LaY<sub>2</sub>Li<sub>3</sub>F<sub>12</sub> [P-4] by ML-HSE06 => estimated band gap E<sub>g</sub> 9.63 eV
Tl2YSb4O12Cl [P-31c] by ML-HSE06 => estimated band gap E<sub>g</sub> 2.73 eV
Li<sub>4</sub>HP<sub>5</sub>O<sub>15</sub> [P-1] by ML-HSE06 => estimated band gap E<sub>g</sub> 7.84 eV
Rb2Ag2UTe4 [C2/m, monoclinic] by ML-HSE06 => estimated band gap E<sub>g</sub> 1.28 eV
Na<sub>3</sub>Ta<sub>2</sub>Te<sub>4</sub>Se<sub>2</sub> [P-6] by ML-HSE06 => estimated band gap E<sub>g</sub> 0.00 eV
TiGa2BiSbMoO12 [P42nm] by ML-DD-r2SCANH with spin-orbit coupling => estimated band gap E<sub>g</sub> 2.52 eV
GeC2O6 [R-3c] by ML-GW (G0W0@HSE06) => estimated band gap E<sub>g</sub> 7.36 eV
PbZr<sub>2</sub>TiO<sub>8</sub> [I-42m] by ML-HSE06 => estimated band gap E<sub>g</sub> 3.07 eV
ScGe<sub>2</sub>As [Pmm2] by ML-HSE06 => estimated band gap E<sub>g</sub> 0.00 eV
GaIrSe3 [P21/m] by ML-HSE06 => estimated band gap E<sub>g</sub> 1.40 eV
ordered Cd<sub>0.5</sub>Mg<sub>0.5</sub>Cl<sub>2</sub> [P-42m] by ML-HSE06+D3 => estimated band gap E<sub>g</sub> 5.31 eV
MnRhGeO<sub>6</sub> [P4<sub>2</sub>nm] by ML-HSE06 => estimated band gap E<sub>g</sub> 1.28 eV
Mg3Zn12CuTe16 [I-4m2] by ML-HSEsol => estimated band gap E<sub>g</sub> 0.17 eV
Be3Zn3CdHg5S12 [P63mc] by ML-HSE06 with spin-orbit coupling => estimated band gap E<sub>g</sub> 1.93 eV
ScCr<sub>2</sub>B<sub>6</sub> [Immm] by ML-HSE06 => estimated band gap E<sub>g</sub> 0.00 eV
In<sub>2</sub>WO<sub>5</sub>(O<sub>2</sub>) [P4/nmm] by ML-HSE06 => estimated band gap E<sub>g</sub> 1.86 eV
CsMoHP<sub>2</sub>O<sub>9</sub> [P2<sub>1</sub>/c] by ML-HSE06 => estimated band gap E<sub>g</sub> 4.02 eV
CdGa<sub>4</sub>As<sub>4</sub>S [Cm] by ML-HSE06 => estimated band gap E<sub>g</sub> 1.35 eV
Na<sub>2</sub>B<sub>4</sub>O<sub>7</sub> [I4<sub>1</sub>cd] by ML-HSE06 => estimated band gap E<sub>g</sub> 7.09 eV
Cu<sub>3</sub>Te<sub>2</sub>Cl [P3m1] by ML-HSE06 => estimated band gap E<sub>g</sub> 0.00 eV
LiMgTlSiP<sub>2</sub>S<sub>2</sub> [I-4] by ML-G0W0 with spin-orbit coupling => estimated band gap E<sub>g</sub> 2.63 eV
CuSi<sub>23</sub>O<sub>48</sub> [P1] by ML-HSE06 => estimated band gap E<sub>g</sub> 2.11 eV
Mn5Fe2O8 [I4/mmm] by ML-HSE06 => estimated band gap E<sub>g</sub> 2.02 eV
Mn<sub>3</sub>Si<sub>2</sub>SnTe<sub>3</sub> [P2<sub>1</sub>/m] by ML-HSE06 => estimated band gap E<sub>g</sub> 0.00 eV